Values estimated by a neural network for materials that may not exist:

Compound & Space group & Theory & Highest plasma frequency [eV] \\
\hline
Zn2Sr3Ba & C2/m & ML-r²SCAN & 2.4 \\
Pd2Ni7La3 & Pmmn & ML-r²SCAN & 2.6 \\
Ru7Ge4 & P-6m2 & ML-r²SCAN & 3.7 \\
Hf13Al4Sn4Au2 & P4/mmm & ML-r²SCAN & 3.2 \\
SbTi2Ni2 & P4/mbm & ML-r²SCAN & 3.4 \\
La2Mg9ZrZn7In3Ni3 & C2 & ML-r²SCAN & 3.1 \\
Ir2Mg2Si & P4/mbm & ML-r²SCAN & 6.6 \\
Ba2MgC & R3m & ML-r²SCAN & 2.2 \\
Pt6Pd2LaVSi2 & P63/mmc & ML-r²SCAN & 3.5 \\
Zn2Al45Sc3Ca10 & R-3m & ML-r²SCAN & 3.5 \\
Al5NbTi2 & P4/mmm & ML-r²SCAN & 3.9 \\
Cu9Ru3Sr & P-3m1 & ML-r²SCAN & 4.1 \\
La3Mg2ZrIn3Cu9 & C2/c & ML-r²SCAN & 3.2 \\
Zr10InP4S9 & Pbam & ML-r²SCAN+rVV10 & 3.6 \\
MoSbGa2Ge & Pmm2 & ML-r²SCAN & 4.0 \\
Co4TaB2 & Cmmm & ML-r²SCAN & 5.1 \\
Rh5La2B4 & Fmmm & ML-r²SCAN & 3.5 \\
SnCoPr & P-62m & ML-r²SCAN & 1.8 \\
AuCo6La12 & P-6m2 & ML-r²SCAN & 2.0 \\
In5La6Ge & Cmmm & ML-r²SCAN & 3.0 \\
YZrInCo & P-42m & ML-r²SCAN & 3.3 \\
Ni4Ca3Y & P4/mmm & ML-r²SCAN & 4.5 \\
CoIn2Sb6 & P-31m & ML-r²SCAN & 3.8 \\
Ir3Be3ScZr3Y2 & C2/m & ML-r²SCAN & 3.3 \\
CuNiLa3 & C2/m & ML-r²SCAN & 2.6 \\
Ge5Al & P4/mmm & ML-r²SCAN & 4.4 \\
Ca3PdAg2 & P4/mmm & ML-r²SCAN & 5.6 \\
Ru2Bi & Cm & ML-r²SCAN & 4.0 \\
Os2CaB2 & Fddd & ML-r²SCAN & 2.9 \\
Sc2Pd6GaSb & P4/mmm & ML-r²SCAN & 3.4 \\
Pt3NiSr2Te4 & P-4m2 & ML-r²SCAN & 3.4 \\
Ni3Sr2Ge & P63/mmc & ML-r²SCAN & 4.2 \\